Estimates for ideal, clean interfaces

Task: estimate the ML-estimated r2SCAN+rVV10 result for Ta2B(101) (I4/mcm) on KMgF3(100) (Pm-3m) (remark: this method failed a lab check: work of separation).
Answer: work of interfacial separation 1 J m⁻²

Task: estimate the ML-estimated r2SCAN+rVV10 result for ThN(100) (Fm-3m) on KHgF3(100) (Pm-3m) (remark: this method failed a lab check: work of separation).
Answer: work of interfacial separation 5.6 J m⁻²

Q: What does ML-estimated r2SCAN+rVV10 give for P-3m1 Er2O2Se(01-11) on P42/nmc ZrO2(001)?
A: The work of interfacial separation is 1.3 J m⁻².

Task: estimate the ML-estimated r2SCAN+rVV10 result for P63/mmc Mg(0001) on I4/mcm Pt3Ge(101).
Answer: work of interfacial separation 3.1 J m⁻²

Task: estimate the ML-estimated r2SCAN+rVV10 result for PtCoO2(0001) (R-3m) on GaSe(0001) (P63/mmc) (remark: this method failed a lab check: work of separation).
Answer: work of interfacial separation 2.1 J m⁻²

Task: estimate the ML-estimated r2SCAN+rVV10 result for Hf(0001) (P63/mmc) on TiIr3(111) (Pm-3m).
Answer: work of interfacial separation 5.6 J m⁻²

Task: estimate the ML-estimated r2SCAN+rVV10 result for ScPt3(110) (Pm-3m) on Si(110) (Fd-3m) (remark: this method failed a lab check: work of separation).
Answer: work of interfacial separation 4.3 J m⁻²

Task: estimate the ML-estimated r2SCAN+rVV10 result for Au(111) on TiC(110) (remark: this method has passed no lab check, and failed one on pairs that react).
Answer: work of separation (WoS) 2.9 J m⁻²

Task: estimate the ML-estimated r2SCAN+rVV10 result for Rh(111) (Fm-3m) on ZrIr3(100) (Pm-3m).
Answer: work of interfacial separation 5.4 J m⁻²

Task: estimate the ML-estimated r2SCAN+rVV10 result for Mo(110) (Im-3m) on MgTe(10-10) (P63mc) (remark: this method failed a lab check: work of separation).
Answer: work of interfacial separation 1.5 J m⁻²

Task: estimate the ML-estimated r2SCAN+rVV10 result for Zr2InN(0001) (P63/mmc) on Ti2C(111) (Fd-3m).
Answer: work of interfacial separation 4.5 J m⁻²

Q: What does ML-estimated r2SCAN+rVV10 give for ZrRh3(111) (Pm-3m) on Ti2N(110) (P42/mnm)?
A: The work of interfacial separation is 4.5 J m⁻².

Task: estimate the ML-estimated r2SCAN+rVV10 result for P63/mmc NiSb(10-10) on Cmcm SrSn(001).
Answer: work of interfacial separation 1.3 J m⁻²

Task: estimate the ML-estimated r2SCAN+rVV10 result for TiSi2(010) (Cmcm) on Cu3TaS4(100) (P-43m) (remark: this method failed a lab check: work of separation).
Answer: work of interfacial separation 1.5 J m⁻²

Task: estimate the ML-estimated r2SCAN+rVV10 result for ThRh3(111) (Pm-3m) on ZrSi(001) (Cmcm).
Answer: work of interfacial separation 3.7 J m⁻²

Q: What does ML-estimated r2SCAN+rVV10 give for Al(111) (Fm-3m) on LaS(100) (Fm-3m)?
A: The work of interfacial separation is 1.2 J m⁻².